Estimates for ideal, clean interfaces

surrogate r2SCAN+rVV10 predicts that P42/mnm CoGa3(111) on P63mc BeO(10-10) (remark: this method failed a lab check: work of separation) has a W_sep of 0.7 J m⁻².
surrogate r2SCAN+rVV10 predicts that Fm-3m TiN(100) on F-43m CdS(110) (remark: this method failed a lab check: work of separation) has a W_sep of 0.7 J m⁻².
surrogate r2SCAN+rVV10 gives a film of hexagonal ScB2(11-20) on cubic FeSi(100) (remark: this method failed a lab check: work of separation) a W_sep of 3.6 J m⁻².
surrogate r2SCAN+rVV10 gives a film of hexagonal TiSe(10-10) on orthorhombic AuSn4(010) a W_sep of 0.8 J m⁻².
surrogate r2SCAN+rVV10 gives a film of cubic CdTe(111)A on rhombohedral Te4O9(0001) a W_sep of 0.4 J m⁻².
surrogate r2SCAN+rVV10 gives a film of cubic HoTl(110) on trigonal Ti3O(0001) a W_sep of 3.1 J m⁻².
surrogate r2SCAN+rVV10 gives a film of cubic ZnSe(111)A on orthorhombic La3TaO7(110) a W_sep of 1 J m⁻².
surrogate r2SCAN+rVV10 gives a film of hexagonal Ti(10-11) on orthorhombic K2PtS2(011) (remark: this method failed a lab check: work of separation) a W_sep of 1.4 J m⁻².
surrogate r2SCAN+rVV10 predicts that P-421m BaTe3(101) on P-3m1 BaMg2Sb2(0001) has a W_sep of 0.6 J m⁻².
surrogate r2SCAN+rVV10 predicts that a film of orthorhombic BaAg2(112) on trigonal HfS2(0001) (remark: this method failed a lab check: work of separation) has a W_sep of 1.1 J m⁻².
surrogate r2SCAN+rVV10 gives a film of orthorhombic CuTe(001) on tetragonal ZnGeP2(110) (remark: this method failed a lab check: work of separation) a W_sep of 0.3 J m⁻².
surrogate r2SCAN+rVV10 gives Fm-3m YP(100) on F-43m ScPtSb(100) (remark: this method failed a lab check: work of separation) a W_sep of 1.3 J m⁻².
surrogate r2SCAN+rVV10 gives P6/mmm ZrB2(11-20) on I4/mmm K2HgO2(110) (remark: this method failed a lab check: work of separation) a W_sep of 2.3 J m⁻².
surrogate r2SCAN+rVV10 predicts that a film of tetragonal Hf2Si(101) on orthorhombic ZrPtGe(001) has a W_sep of 4 J m⁻².
surrogate r2SCAN+rVV10 predicts that a film of orthorhombic TaNi3(010) on trigonal BaMg2P2(10-11) (remark: this method failed a lab check: work of separation) has a W_sep of 2.3 J m⁻².
surrogate r2SCAN+rVV10 predicts that a film of cubic PdSb2(100) on rhombohedral RbLaSe2(10-14) (remark: this method failed a lab check: work of separation) has a W_sep of 0.5 J m⁻².
surrogate r2SCAN+rVV10 predicts that a film of cubic TbTe(100) on tetragonal TaNi2(112) has a W_sep of 2.5 J m⁻².
surrogate r2SCAN+rVV10 predicts that a film of cubic Rh(110) on hexagonal ScTe(10-13) has a W_sep of 3.8 J m⁻².
surrogate r2SCAN+rVV10 gives the Ni(111)–Fe2P-structured Pd2Si(0001) interface (remark: this method has passed no lab check, and failed one on pairs that react) a W_sep of 3.5 J m⁻².
surrogate r2SCAN+rVV10 gives a film of cubic Mo(100) on cubic SrTl(100) a W_sep of 2.5 J m⁻².
surrogate r2SCAN+rVV10 gives a film of trigonal BaZnO2(01-12) on tetragonal Ba2PbO4(001) a W_sep of 1 J m⁻².
surrogate r2SCAN+rVV10 predicts that a film of hexagonal Ti2InN(0001) on hexagonal Mo2GaC(0001) has a W_sep of 6.2 J m⁻².
surrogate r2SCAN+rVV10 gives a film of cubic CsAu(100) on cubic Ba2MgWO6(100) a W_sep of 1.1 J m⁻².
surrogate r2SCAN+rVV10 predicts that a film of cubic Mo(111) on orthorhombic InS(010) (remark: this method failed a lab check: work of separation) has a W_sep of 3 J m⁻².